Formula  Method  Conduction offset (film less substrate) [eV]
Fd-3m ZnFe2O4(100)/F-43m CdS(110) heterostructure, lattice match 2  ML-r²SCAN+rVV10 with HSE06 band edges  0.32
Pm-3m BaSnO3(100)/Immm LiC(112) heterostructure  ML-r²SCAN+rVV10 with HSE06 band edges  -2.12